Machine-learning estimates, not calculations

| formula | symmetry | case | theory | remark | result |
|---|---|---|---|---|---|
| baddeleyite (ZrO2) | - | substitutional Mo on the Zr site neighboring substitutional Ta on the Zr site | estimated hybrid DFT (HSE06) | shallow levels aren't counted | ε(0/+1) − E_v 4.29 eV |
| monoclinic HfO2 | P21/c | P on O's site next to Zr on Hf's site | ML-predicted hybrid DFT (HSE06) | shallow levels aren't counted | ε(+3/+5) − E_v 1.91 eV |
| β-Ga2O3 | - | substitutional Te on the O site neighboring substitutional W on the Ga site | surrogate hybrid DFT (HSE06) | shallow levels aren't counted | ε(+3/+5) − E_v 0.8 eV |
| BN | F-43m | Sc on B's site next to Zr on B's site | estimated hybrid DFT (HSE06) | shallow levels aren't counted | ε(0/+1) − E_v 4.37 eV |